Estimates for ideal, clean interfaces

PtSi (101) (Pnma) with a TaN (10-11) (P-6m2) overlayer
functional: ML-estimated r2SCAN+rVV10
work of interfacial separation: 3.68 J/m²